Values estimated by a neural network for possibly hypothetical materials (not calculations).

* Bi2MgSe4 in Fd-3m: ML-r2SCAN+rVV10 gap slope with pressure 13 meV/GPa
* Sn2In6Zn in No. 164: ML-r²SCAN permittivity at 633 nm (ε1) -42
* HfFeAl5 in Imm2: ML-r²SCAN colour CIELAB (L*) 77
* LiPrSn2 in Cmcm: ML-r²SCAN permittivity at 633 nm (ε1) 1
* MgIn/Si(100) Schottky junction: ML-r2SCAN with HSE06 band edges (remark: this method failed a lab check) hole barrier 0.7 eV
* In15RuAs16 in No. 217: ML-r²SCAN states at Fermi level 0.11 per eV per atom
* WCrBr4 in No. 31: ML-r2SCAN+U largest spin moment within a sphere 3.4 μB
* V2Ba3Te8 in No. 166: ML-r2SCAN+rVV10 Young's modulus 28 GPa